Neural-network predictions for real and hypothetical materials (not first-principles results):

With ML-HSE06 + SOC, we obtain for In0.6875Al0.3125As/In0.1875Al0.0625Ga0.75As0.375Sb0.625 on AlSb(001) (remark: this method failed a lab check) a conduction band offset of In0.1875Al0.0625Ga0.75As0.375Sb0.625 with respect to In0.6875Al0.3125As of 0.13 eV.